Approximate values: calculated results with some random noise added.

For In on Si's site next to interstitial Cr in diamond cubic Si (Fd-3m), the approximate HSE06 hybrid DFT binding energy (positive if they attract) (between neutral defects) is about 1.21 eV.
When As_Ge in the film at the a-Ti₀.₅₀(Si,Ge)0.50/Si₀.₅Ge₀.₅ interface (wide sample 6, site 24, coordinated by 7 Ti) is treated with approximate r²SCAN (VASP, relaxed, k points: 3), the shift of the electron barrier is about 0.0 eV.
With approximate HSE06 hybrid DFT, the binding energy (positive if they attract) (between neutral defects) for La-site Ca complexed with Al-site Mg in rhombohedral lanthanum aluminate is about 0.75 eV.
This section concerns Al incorporated on Ga or In sites at the In₀.₅Ga₀.₅P/GaAs(001) heterojunction interface (areal density 1.56 × 10¹⁴ cm⁻²), whose energy relative to the main interface site (in place of Ga, in the interior of GaAs) in approximate r2SCAN meta-GGA is 0.1 eV.
For Ga-site In complexed with O-site N in β-gallium oxide, we find the approximate HSE06 hybrid DFT transition level above valence band (+1/0) to be about 2.24 eV.
The approximate PBE0 number for the binding energy (positive if they attract) (C_O(-2) + H_i(-1) → C_O–H_i(-3)) of O-site C complexed with H at an interstitial site in HfZrO₄ (HZO) (Pc, ordered alloy structure) is 0.14 eV.
When P4/ncc Sr3SiO5(101) on P42/mnm SnO2(110) is treated with approximate r²SCAN+rVV10 with HSE06 band edges, the conduction offset (film less substrate) is about 4.2 eV.
The activation energy of diffusion that approximate r2SCAN meta-GGA assigns to Ag-vacancy-assisted migration of Ag-site Co in Ag (silver) (Fm3̄m, fcc) is 1.3 eV.
The approximate r²SCAN+rVV10 data give the work of separation for ZnSnAs₂(110) deposited on Ba₂BiSbO₆(112̄0) as about 1.14 J/m².
The short answer is that the approximate PBE0 transition level above valence band (-1/-3) for Zn-site Li complexed with a vacant In site in InGaZnO₄ (IGZO) (P2/m, ordered alloy structure) (remark: the host may rearrange around Li_Zn–v_In(-1); Li_Zn–v_In can rearrange into a lower defect) is 2.3 eV.
In the approximate HSE06 hybrid DFT description of O-site F complexed with Ga-site Hf in β-gallium oxide (C2/m), the binding energy (positive if they attract) (between neutral defects) is -0.3 eV.
